Na2La3Be3Te3AuSe6 (space group P-1)
functional: ML-DFT-HSE06
electronic permittivity: 6.7

BL BaTa₂F₁₂
functional: ML-r2SCAN+rVV10
remark: this method failed a lab check
work of separation: 0.30 J/m²

amorphous Ge16Si6Te46Se32
functional: ML-r2SCAN+D3
remark: a learned potential made the glass
formation energy: -0.1 eV/atom

tetragonal HfTaGe (space group P4/nmm, tetragonal), (001) slab
functional: an ML model of the study of adsorption in HSE06 (starting from r2SCAN's structures)
adsorption energy of H by HSE06: -0.7 eV

Pt (001) coating on TaB (111) (CrB structure)
functional: ML-r2SCAN+rVV10
remark: this method failed a lab check
work of separation: 5.2 J/m²

Na6Ge2Se7 (space group C2/c), neutral Se vacancy, Se-rich
functional: ML-DFT-r2SCAN
formation energy: 1.3 eV

CaSe (100) on an AlGaN₂ (010) [wurtzite (10-10)] substrate
functional: ML-r2SCAN+rVV10
remark: this method failed a lab check
work of separation: 0.8 J/m²

monoclinic TlSbS₂ (space group C2/c, monoclinic)
functional: ML-DFT-r2SCAN
formation energy: -0.4 eV per atom

rhombohedral Zr₂MnZn₃ (space group R3̄m, rhombohedral), (0001) slab
functional: an ML model of the study of adsorption in HSE06 (starting from r2SCAN's structures)
adsorption energy of N by HSE06: -1.9 eV

tetragonal RbNaAgSCl (space group P4/nmm, tetragonal)
functional: ML-DFT-r2SCAN
electronic permittivity by r2SCAN: 3.8

Sr3Ni2Pd2P4 (space group P-3m1)
functional: ML-DFT-r2SCAN
plasma frequency: 4.1 eV

TiSe₂/1L HfS₂
functional: ML-r2SCAN+rVV10 with HSE06 band edges
remark: this method failed a lab check
electron barrier: 0.6 eV

amorphous SiScON (34.6 at.% Si, 3.4 at.% Sc, 37.2 at.% O and 24.8 at.% N)
functional: ML-DFT-HSE06
remark: a learned potential made the glass
estimated gap with tail states: 4.2 eV

triclinic C₇H₁₂Ag₃N₃Ba₆Se (space group P1̄, triclinic)
functional: ML-DFT-HSE06
estimated band gap: 2.7 eV

Ga3Sr on amorphous HfO2
functional: ML-DFT-r2SCAN
remark: a learned potential made the glass; this method failed a lab check
effective work function: 3.3 eV

BaHfN2 (space group P4/nmm), Pr on Ba's site
functional: ML-r2SCAN with HSE06 band edges
remark: further charges may be stable; 4f levels left out
transition level above valence band (+1/0): 2.3 eV

Rb3CuSn4 (space group Pmmn)
functional: ML-r2SCAN+rVV10
mean lattice thermal conductivity with one isotope of each element at 300 K by the Boltzmann equation in r2SCAN: 0.6 W/(m K)

P21/m MoTe2(001) on Fm-3m CdF2(111)
functional: ML-r2SCAN+rVV10 with HSE06 band edges
remark: this method failed a lab check
electron barrier: 0.9 eV

RuAl (110) coating on Ti₂N (101) (anti-rutile structure)
functional: ML-r2SCAN+rVV10
remark: this method failed a lab check
work of separation: 3.5 J/m²

trigonal BaNb₂O₆ (space group P312, trigonal)
functional: ML-r2SCAN, quasi-harmonic to first order
mean linear thermal expansion at 300 K by r2SCAN: 8 10⁻⁶/K

Ni with O in solid solution (450 K)
functional: ML-DFT-r2SCAN
free energy of segregation to grain boundaries: -1.3 eV

monoclinic AgCdInSe₃ (space group Cm, monoclinic), Hᵢ center, in the growth limit that most favours this defect
functional: ML-r2SCAN+rVV10 with HSE06 band edges
remark: further charges may be stable
formation energy with Fermi level in mid gap: 1.2 eV

In0.375Ga0.625As0.8125Sb0.1875/In0.3125Al0.6875As0.875P0.125 on GaAs0.25Sb0.75(001)
functional: ML-HSE06 + SOC
remark: this method failed a lab check
hole barrier from the first layer into the second: 0.5 eV

ZrGeTe4 (space group Cmc21), Ag on Te's site, in the growth that favours it most
functional: ML-r2SCAN+rVV10 with HSE06 band edges
remark: further charges may be stable
formation energy with Fermi level in mid gap: 1.3 eV